Surrogate-model predictions

## Fm-3m InTe(100) on I4/mmm Y2BiO2(001)
ML-r2SCAN+rVV10 results
work of separation: 2 J/m²

## cubic potassium sulfide (110)/cubic rubidium auride oxide (110) interface
ML-r2SCAN+rVV10 results
work of separation: 0.4 J/m²

## cubic LaPt2(110)/orthorhombic titanium monoboride (101) interface
ML-r2SCAN+rVV10 results
work of separation: 3.7 J/m²

## cubic copper(110)/cubic vanadium dihydride (111) interface
ML-r2SCAN+rVV10 results
work of separation: 2.4 J/m²

## P-3m1 Ag2F(10-10) on Pnma IrSi(011)
ML-r2SCAN+rVV10 results
work of separation: 2.5 J/m²

## I4/mcm V5Si3(101) on Pm-3m YbIn(111)
ML-r2SCAN+rVV10 results
work of separation: 2.8 J/m²

## P63/mmc Tc(0001) on P-3m1 SrZn2P2(10-11)
ML-r2SCAN+rVV10 results
remark: this method failed a lab check: work of separation
work of separation: 1.9 J/m²

## cubic SiC2N4(100)/cubic RuGe(100) interface
ML-r2SCAN+rVV10 results
work of separation: 1.6 J/m²